Estimates, from a fitted model

Each compound, then its ML-estimated fundamental gap [eV]
CdCu1.88SiAg0.12S4 2.58
Be2Si0.75Ge0.25O4 7.67
Cs0.5Rb0.5Tl0.9Cl3 2.62
K4SeS 2.03
Tl2GeAs2Se6 1.32
YbH2Cl0.9Br0.1O2 3.98
Cs3Ag9As4Se16 1.42
PAg7O6 1.89
rhodium bromide (RhBr3) 1.50
CdB2Se4 2.86
IrS4 1.57
Na2ZrTeO6 3.64
YbTiYO5 (Pbca) 3.54
monoclinic PdSnS3 (C2/m) 1.59
Tl2K2GeSe4 1.91
Tl2TiRb2S4 2.24
Sn2NiCr2S8 0.85
Ge0.05Zn0.95S 3.41
NaErP2S6 2.72
Li3CMnN3 2.82
CeAgTe2 1.10
Al2BAs3O12 5.76
Ho2Si2Cl4O11 6.71
PtBaSe2 0.98